These calculated values have been blurred a little, so none is exact

Substitutional Hf on the Y site paired with an extra O atom between lattice sites at nearest-neighbour distance in cubic Y2O3 was studied in approximate HSE06, where its transition level below conduction band (-1/-2) equals -0.04 eV. Within approximate HSE06, the Sn_Hf-Li_i pair in monoclinic HfO2 is found to have a depth of the +1/-1 level below the CBM of 1.43 eV. F replacing an O atom paired with a V_Hf vacancy in hafnon, HfSiO4 was studied in approximate HSE06 (remark: the host may rearrange around F_O–v_Hf(+2); a lower state of F_O–v_Hf(+2) may be missing; the host may rearrange around F_O–v_Hf(+1)), where its depth of the +2/+1 level below the CBM equals 6.04 eV. Within approximate HSE06, N on O's site next to a vacancy of Ga in beta-Ga2O3 (C2/m) (remark: N_O–v_Ga can rearrange into a lower defect) is found to have a distance of the +4/+3 level below the conduction band of 1.96 eV.